Estimates only: a machine-learned model predicted what each named method would give, and no value below is a calculation or measurement. Some random noise has been added.

With the ML-r²SCAN+rVV10 functional, the work of separation (relaxed, with the impurity staying on whichever surface gives the lower energy) for ditungsten boride (101) (CuAl2 type) coated with gold (001), with H at a coverage of 0.85 ML at the boundary (remark: this method has passed no lab check, and failed one on pairs that react) works out to about 1.79 J/m2.
Method: ML-DFT-HSE06; property: binding energy (positive if they attract) (between neutral defects); structure: the iron–strontium complex (FeGe–SrGe) in zinc blende SiGe (F4̄3m, No. 216, chemically ordered alloy); value: 1.16 eV.
At the ML-DFT-r2SCAN level, the segregation energy (minimum dopant energy over interface sites minus its energy within the semiconductor) for one S atom in place of a host Si atom at the interface of ErAu on silicon (111) (remark: an idealized interface) is -2.3 eV.
When interstitial S next to interstitial Sc in theta-Al2O3 (C2/m) is treated with ML-DFT-HSE06, the binding energy for neutral pair from neutral constituents (positive means attraction) is about 4.89 eV.
For palladium (111) bonded to magnesium aluminate (001) (spinel type) with F at an areal density of 10.7 nm^-2 in between (remark: not checked against measurements), we find the ML-DFT-r2SCAN relaxed film-substrate work of separation to be about 0.8 J/m2.
For a single B interstitial at the interface of SiGe (001) with an overlayer of magnesium (remark: an idealized interface), the interfacial segregation energy (energy at the preferred interface site, taking the semiconductor interior as zero) at the ML-DFT-r2SCAN level of theory is -3.8 eV.
Within the ML-DFT-HSE06 approximation, the association energy (energy released on pairing, with all species neutral) for a defect pair in 1L tungsten disulfide with the Ni-on-W substitution next to a single vanadium adatom takes the value 5.51 eV.
The binding energy (energy cost of separating the pair) for neutral pair from neutral constituents obtained with ML-DFT-HSE06 for the V$_{Zn}$-Cr$_{i}$ associate in cubic ZnTe is 3.8 eV.
